Surrogate-model predictions for real and hypothetical materials (not first-principles results)

| crystal | symmetry | method | result |
|---|---|---|---|
| RbCu₂VTe₄ | No. 40 | ML-DFT (r2SCAN) | optical dielectric constant calculated with r2SCAN 8.4 |
| Ca₃La(CN₂)₂I₅ | No. 8 | ML-hybrid DFT (HSE06) | high-frequency dielectric constant ε_∞ 3.67 |
| CsFe₂S₃ | No. 63 | ML-hybrid DFT (HSE06) | high-frequency dielectric constant ε_∞ 5.13 |
| KZr2(PO4)3 | R-3c | ML-DFT (r2SCAN) | high-frequency dielectric constant ε_∞ 2.83 |
| Ba₅Hf₄S₁₃ | No. 139 | ML-HSEsol | high-frequency dielectric constant ε_∞ 6.75 |
| K₄Te₃S₃ | No. 71 | ML-DFT (r2SCAN) | optical dielectric constant calculated with r2SCAN 6.07 |
| LaAsO₃ | No. 14 | ML-hybrid DFT (HSE06) | high-frequency dielectric constant ε_∞ 3.93 |
| SrSnAs₄Se₈ | No. 1 | ML-DFT (r2SCAN) | optical dielectric constant calculated with r2SCAN 10.0 |